{"formula": "Be2CdSe3", "sg": "Fdd2, #43", "case": "Li substitutional on Cd (LiCd), in the growth that favours it most", "xc": "ML-r2SCAN with HSE06 band edges", "remark": "further charges may be stable", "formation energy with Fermi level in mid gap [eV]": -0.52}
{"formula": "FeCoSb2", "sg": "P-3m1", "xc": "ML-DFT-r2SCAN", "bulk modulus [GPa]": 98}